Task: estimate the ML-DFT-r2SCAN result for a neutral vacant phosphorus site (VP) in Zn₉BeB₃P₃O₂₂ (Pna2₁) (P-rich conditions).
Answer: formation enthalpy 12.32 eV

Q: What does ML-DFT-r2SCAN give for a neutral vacant tellurium site (VTe) in Rb₂Mo₃O₁₂Te (P31c) (Te-rich conditions)?
A: The formation enthalpy is 5.61 eV.

Task: estimate the ML-r2SCAN+rVV10 result for a neutral vacant selenium site (VSe) in Co₃AlSe₂S₃ (P2₁2₁2₁) (Se-rich conditions).
Answer: formation enthalpy 2.92 eV

Q: What does ML-DFT-r2SCAN give for a neutral vacant gallium site (VGa) in InGaTe₂ (P6̄m2) (Ga-rich conditions)?
A: The formation enthalpy is 1.83 eV.

Task: estimate the ML-r2SCAN+rVV10 result for a neutral vacant selenium site (VSe) in Pt₃Sc₂Se₉ (R3̄m) (Se-rich conditions).
Answer: formation enthalpy 1.93 eV

Task: estimate the ML-DFT-r2SCAN result for a neutral Zn vacancy in LaFe6Zn4 (R-3m) (Zn-rich).
Answer: formation enthalpy 1.58 eV

Q: What does ML-DFT-r2SCAN give for a neutral O vacancy in AgCu2AsO4 (R-3m) (O-rich)?
A: The formation enthalpy is 1.98 eV.

Q: What does ML-r2SCAN+rVV10 give for a neutral vacant magnesium site (Va(Mg)) in VMgTe₂ (I4̄2d) (Mg-rich conditions)?
A: The formation enthalpy is 2.31 eV.

Q: What does ML-DFT-r2SCAN give for a neutral vacant platinum site (VPt) in AgPtZr (Pnma) (Pt-rich conditions)?
A: The formation enthalpy is 2.78 eV.

Q: What does ML-DFT-r2SCAN give for a neutral vacant silicon site (VSi) in Na₂Sm₆SiSnS₁₄ (P1) (Si-rich conditions)?
A: The formation enthalpy is 4.60 eV.

Task: estimate the ML-DFT-r2SCAN result for a neutral vacant palladium site (VPd) in Pd₂SrO₆ (P3̄1m) (Pd-rich conditions).
Answer: formation enthalpy 4.98 eV

Q: What does ML-DFT-r2SCAN give for a neutral Te vacancy in CaHg3Te4 (I-42m) (Te-rich)?
A: The formation enthalpy is 1.56 eV.

Q: What does ML-r2SCAN+rVV10 give for a neutral vacant nickel site (VNi) in Ni₈PdLa₆ (R3̄) (Ni-rich conditions)?
A: The formation enthalpy is 0.55 eV.

Q: What does ML-DFT-r2SCAN give for a neutral vacant zirconium site (VZr) in Zr₈OSb₂ (C2/m) (Zr-rich conditions)?
A: The formation enthalpy is 1.39 eV.

Task: estimate the ML-r2SCAN+rVV10 result for a neutral vacant cadmium site (VCd) in SnCdAg₂Te₄ (I4̄2m) (Cd-rich conditions).
Answer: formation enthalpy 1.67 eV

Task: estimate the ML-DFT-r2SCAN result for a neutral vacant sulfur site (VS) in PtBiAgS₂ (Cmc2₁) (S-rich conditions).
Answer: formation enthalpy 1.43 eV